Predictions of a model fitted to DFT (not calculations).

At the ML-r²SCAN level, Mg2Ti3Te8 (C2/m) shows a maximum longitudinal phonon frequency at the Gamma point of 275 cm-1.

At the ML-r²SCAN level, V2WRh (P4/mmm) shows a square root of the mean-square Fermi velocity of 3.70 ×10⁵ m/s.

According to ML-r²SCAN, a (100)-oriented surface of AgAlGeS4 (I-4) has a tensile surface stress τ averaged over in-plane directions of 0.08 N/m.

At the ML-r²SCAN level, Al15CrIr9Rh3 (I4/mmm) shows a minimum plasma frequency of 2.76 eV.

At the ML-r²SCAN level, UH2C (Pmma) shows a smallest principal Drude plasma energy ħω_p of 1.25 eV.

According to ML-r²SCAN, Mn8Ni2Ge (C2/m) has a P(E_F) of -9 %.

At the ML-r²SCAN level, Ba2RuAg (P21/m) shows a smallest principal Drude plasma energy ħω_p of 1.64 eV.

According to ML-r²SCAN, LaMn2SiC (Cmcm) has an E-modulus of 168 GPa.

At the ML-r²SCAN level, SrPd2Zn (Pnma) shows a visible light transmittance of a 10 nm film of 32.1 %.

According to ML-r²SCAN, Sr2CaAu6 (P6/mmm) has a maximum plasma energy ħω_p of 5.44 eV.

According to ML-r²SCAN, Zn3Ni2Ga (Fd-3m) has a lowest bulk plasmon energy of 14.5 eV.

According to ML-r²SCAN, FeLa8Zn2 (C2/m) has a spin polarisation of the current of 6 %.